ML-r2SCAN with HSE06 band edges predicts that PdSn4 on InAlAs2(001) (remark: this method failed a lab check) has an Ec − EF at the interface of 0.60 eV. ML-r2SCAN+rVV10 with HSE06 band edges gives hexagonal InN(0001)A covered by cubic GeTe(111) a valence band lineup (GeTe measured from InN) of 1.64 eV. ML-r2SCAN predicts that Hf2Sc2Ga2MoO12 [P1] has a conduction-band effective mass of 9.9 m₀. ML-r2SCAN gives Nb4FePd [P4/mcc, no. 124] a plasma frequency of 2.61 eV. ML-r2SCAN gives Hf2ZrSc2N5 [C2/m, no. 12] an elastic shear modulus of 182 GPa. ML-r2SCAN predicts that YbSc2In2SiO9 [C2/m, no. 12] has an estimated band gap Eg of 0.00 eV. ML-r2SCAN+rVV10 gives Cs3Bi7 [P41] a hole effective mass mh* of 1.35 m₀. ML-r2SCAN gives Ca3Ir2Al2 [Pbcm] an elastic shear modulus of 33.8 GPa.